Formula & Space group & Functional & Result \\
\hline
MgTi2Ga2Pt & C2/m & ML-r²SCAN & average linear thermal expansivity at T = 300 K 11.0 ppm/K \\
orthorhombic Fe$_2$Ni$_3$ & Pmn2$_1$, orthorhombic & ML-r²SCAN, quasi-harmonic to first order & mean linear thermal expansion coefficient at 300 K from r2SCAN 12.2 ppm/K \\
monoclinic Ta$_5$Pd & C2/m, monoclinic & ML-r²SCAN, quasi-harmonic to first order & mean linear thermal expansion coefficient at 300 K from r2SCAN 6.5 ppm/K \\
tetragonal MgGa$_2$O$_4$ & I4, tetragonal & ML-r²SCAN & average linear thermal expansivity at T = 300 K 5.9 ppm/K \\
hexagonal SrBeSeS & P$\bar{6}$, hexagonal & ML-r²SCAN+rVV10 & average linear thermal expansivity at T = 300 K 12.4 ppm/K \\
orthorhombic TiNiAs & Pnma, orthorhombic & ML-r²SCAN & average linear thermal expansivity at T = 300 K 11.1 ppm/K \\
orthorhombic BaNd$_2$O$_4$ & Pnma, orthorhombic & ML-r²SCAN & average linear thermal expansivity at T = 300 K 11.1 ppm/K \\
orthorhombic Li$_4$ZnP$_2$ & I2$_1$2$_1$2$_1$, orthorhombic & ML-r²SCAN+rVV10, quasi-harmonic to first order & mean linear thermal expansion coefficient at 300 K from r2SCAN 24.1 ppm/K \\
hexagonal Bi$_2$SbTe & P6$_3$/mmc, hexagonal & ML-r²SCAN+rVV10, quasi-harmonic to first order & mean linear thermal expansion coefficient at 300 K from r2SCAN 17.1 ppm/K \\
tetragonal TaZn$_3$Co$_2$Ni$_2$ & I4/mmm, tetragonal & ML-r²SCAN, quasi-harmonic to first order & mean linear thermal expansion coefficient at 300 K from r2SCAN 11.8 ppm/K \\
antifluorite Na$_2$O & - & ML-r²SCAN & average linear thermal expansivity at T = 300 K 25.0 ppm/K \\
monoclinic V$_2$O$_5$ & C2/c, monoclinic & ML-r²SCAN & average linear thermal expansivity at T = 300 K 8.6 ppm/K \\
monoclinic LaWO$_4$Br & C2/m, monoclinic & ML-r²SCAN & average linear thermal expansivity at T = 300 K 7.1 ppm/K \\
hexagonal VGa$_2$ & P6$_4$22, hexagonal & ML-r²SCAN & average linear thermal expansivity at T = 300 K 13.2 ppm/K \\
cubic Zr$_7$TaIn$_9$N$_{11}$ & Fm$\bar{3}$m, cubic & ML-r²SCAN & average linear thermal expansivity at T = 300 K 12.4 ppm/K \\
monoclinic Ti$_2$Sn$_9$O$_8$ & P2$_1$, monoclinic & ML-r²SCAN & average linear thermal expansivity at T = 300 K 9.2 ppm/K \\